Estimates, from a fitted model

Columns: ML-estimated hardness H [GPa]; ML-estimated elastic modulus [GPa]; ML-estimated atomic volume [Å³]; ML-estimated formation energy [eV/atom]
RuSO, 18.8 320 12.35 -1.0
Ga4SiC4, 10.1 240 12.40 0.07
orthorhombic Ga₄FePr (space group Pbam, orthorhombic), 5.2 130 17.82 -0.46
La₃B₅S₁₂, 3.75 68 19.54 -1.3
Mn₂S, 4.42 140 13.95 -0.52
FeSePdPt, 2.35 100 15.76 -0.29
Mg₂Mn₂Sm, 2.80 70 21.4 -0.06
FeNiMo, 5.2 260 12.52 -0.04
CuY₃S₇Ge, 5.2 90 20.2 -1.7
Al₄CrY, 5.6 180 17.28 -0.37
NiAsPd, 2.74 90 13.57 -0.37
Ca₀.₀₄Gd₀.₉₆, 0.65 51 33.5 -0.05
Ta₀.₉₉W₀.₀₁C, 16.3 511 10.98 -0.74
CuIn₂S₄, 2.54 63 21.0 -0.64
Sn₂Ti, 3.23 140 20.8 -0.34
Mo₃Ge₂, 8.3 280 14.99 -0.17